{"compound": "AlPTe4", "space_group": "P-42c", "system": "(001) surface", "method": "ML-r2SCAN+rVV10", "E_vac − E_VBM [eV]": 5.23}
{"compound": "SrCd2O3 (111) surface", "space_group": "Cmcm", "method": "ML-r2SCAN meta-GGA", "E_vac − E_VBM [eV]": 4.42}
{"compound": "Al2S3 (110) surface", "space_group": "I213", "method": "ML-r2SCAN meta-GGA", "E_vac − E_VBM [eV]": 6.64}
{"compound": "GeHgSSeI (0001) surface", "space_group": "P321", "method": "ML-r2SCAN+rVV10", "E_vac − E_VBM [eV]": 6.21}
{"compound": "PbSc2Nb2O9", "space_group": "I4/mmm", "system": "(105) surface", "method": "ML-r2SCAN meta-GGA", "E_vac − E_VBM [eV]": 6.66}
{"compound": "C4H12CoO9 (110) surface", "space_group": "Cc", "method": "ML-r2SCAN+U", "E_vac − E_VBM [eV]": 5.62}
{"compound": "ordered BiSe0.5S2.5 (100) surface", "space_group": "Pnma", "method": "ML-r2SCAN+rVV10", "E_vac − E_VBM [eV]": 5.68}
{"compound": "Bi2O2S (112) surface", "space_group": "I4/mmm", "method": "ML-r2SCAN meta-GGA", "E_vac − E_VBM [eV]": 5.00}
{"compound": "Ge2As2S7 (001) surface", "space_group": "Pba2", "method": "ML-r2SCAN meta-GGA", "E_vac − E_VBM [eV]": 6.30}
{"compound": "C12H18O7 (010) surface", "space_group": "P-1", "method": "ML-r2SCAN+rVV10", "E_vac − E_VBM [eV]": 5.68}
{"compound": "Si3BAs5 (20-1) surface", "space_group": "C2/m", "method": "ML-r2SCAN meta-GGA", "E_vac − E_VBM [eV]": 5.16}
{"compound": "Al5As3Te3 (010) surface", "space_group": "Cc", "method": "ML-r2SCAN meta-GGA", "E_vac − E_VBM [eV]": 5.38}
{"compound": "AgIn2PS2", "space_group": "I-4m2", "system": "(001) surface", "method": "ML-r2SCAN+rVV10", "E_vac − E_VBM [eV]": 5.67}
{"compound": "(PO2)NbF6", "space_group": "Cmmm", "system": "(100) surface", "method": "ML-r2SCAN+rVV10", "E_vac − E_VBM [eV]": 9.72}
{"compound": "Zn2HfO4 (20-3) surface", "space_group": "C2/m", "method": "ML-r2SCAN meta-GGA", "E_vac − E_VBM [eV]": 6.41}
{"compound": "Cd7BeIn16Cl32 (31-3) surface", "space_group": "C2/m", "method": "ML-r2SCAN meta-GGA", "E_vac − E_VBM [eV]": 5.79}
{"compound": "Ca2SiO4", "space_group": "C2", "system": "(111) surface", "method": "ML-r2SCAN meta-GGA", "E_vac − E_VBM [eV]": 4.80}
{"compound": "Mg3B14C6N8 (0001) surface", "space_group": "P-3", "method": "ML-r2SCAN meta-GGA", "E_vac − E_VBM [eV]": 4.64}
{"compound": "Mg3MnO4 (110) surface", "space_group": "Pmn21", "method": "ML-r2SCAN meta-GGA", "E_vac − E_VBM [eV]": 4.01}
{"compound": "Co3AsO6 (010) surface", "space_group": "Pc", "method": "ML-r2SCAN+rVV10", "E_vac − E_VBM [eV]": 5.44}
{"compound": "ordered Na2.25Li0.75TaSe4 (-312) surface", "space_group": "P-1", "method": "ML-r2SCAN+rVV10", "E_vac − E_VBM [eV]": 5.11}
{"compound": "AcSbS3 (111) surface", "space_group": "P-4", "method": "ML-r2SCAN+rVV10", "E_vac − E_VBM [eV]": 5.19}
{"compound": "Mg2TiSnO6 (12-32) surface", "space_group": "R3", "method": "ML-r2SCAN meta-GGA", "E_vac − E_VBM [eV]": 6.66}
{"compound": "BaRe2O8", "space_group": "P-3m1", "system": "(10-13) surface", "method": "ML-r2SCAN meta-GGA", "E_vac − E_VBM [eV]": 8.39}